Predictions of a model fitted to DFT for materials that may not exist:

Q: What does ML-DFT-r2SCAN give for AlInBe2S4 (I-4)?
A: The direction-averaged coefficient of linear thermal expansion (CLTE) at 300 K is 9.2 ppm/K.

Task: estimate the ML-r2SCAN, quasi-harmonic to first order result for YSbSiO6 (P-31c).
Answer: r2SCAN-calculated average linear thermal expansivity at T = 300 K 4.2 ppm/K

Task: estimate the ML-r2SCAN, quasi-harmonic to first order result for CuCoZr4 (P4/mcc).
Answer: r2SCAN-calculated average linear thermal expansivity at T = 300 K 9.5 ppm/K

Task: estimate the ML-r2SCAN+rVV10, quasi-harmonic to first order result for AuBa6As2N (P2_1/c).
Answer: r2SCAN-calculated average linear thermal expansivity at T = 300 K 14.2 ppm/K

Task: estimate the ML-DFT-r2SCAN result for Ga2GeTe (I-42d).
Answer: direction-averaged coefficient of linear thermal expansion (CLTE) at 300 K 8.5 ppm/K

Task: estimate the ML-DFT-r2SCAN result for LaBa5CsSi6Ge (I4/mmm).
Answer: direction-averaged coefficient of linear thermal expansion (CLTE) at 300 K 15.7 ppm/K

Task: estimate the ML-r2SCAN, quasi-harmonic to first order result for Mo2MnZr (Pm).
Answer: r2SCAN-calculated average linear thermal expansivity at T = 300 K 7.3 ppm/K

Q: What does ML-DFT-r2SCAN give for Ga3InO6 (P-1)?
A: The direction-averaged coefficient of linear thermal expansion (CLTE) at 300 K is 5.1 ppm/K.